Estimates, from a fitted model

Columns: ML-estimated fundamental band gap [electronvolts]; ML-estimated room-temperature thermal conductivity [W/m·K]
CdSe0.9Pt0.1 1.5 1.79
CsTlI3 2.1 0.282
Na3Sc0.94Ho0.06F6 9.0 2.72
Cs2Mn3NbAgS10 1.3 0.83
BaYb3Al5O13 4.1 4.48
C3H6P3O2Cu3Cl3 2.7 1.40
Li3Ga3Si6GeSe20 2.6 1.11
CaNd2PbO5 3.4 1.66
EuCuS2 1.7 1.76
In0.9Eu0.1PO4 [I41/amd, No. 141] 5.0 5.1
FeSeO2 2.0 4.05
CsErMnSe3 2.0 0.93
H2C4SN2Br2 2.8 2.19
Cd4Sb2Br3 1.9 0.74
RuSi0.54Sn0.46 0.20 18.4
Sr2TiOF6 4.6 1.62
Rb2In3AgSe6 1.7 0.59
MgGeP2 2.1 21.5
SrEuTi2S6 [Pnma, No. 62] 0.78 0.75
Cd0.9In0.1S 2.5 4.25
Cs2RbEuH6 2.6 1.69
SmTl5SnSe5 0.9 0.335
Cd1.2Zn1.8N2 1.0 5.5
Tl2HNO 1.8 1.45
BaCuTe0.5Zr0.5F 1.3 3.80
Sr0.3Pb0.7Se 1.1 0.89
CaCd2Fe2SiO8 2.5 2.66
BiI0.63Br0.37 0.15 0.56
GaSb0.88As0.12 0.64 11.1
Cs2AgBi0.99Tb0.01Br6 2.1 0.352
KLiO 4.0 3.04
Zn2CdSb2H4O10 3.4 2.28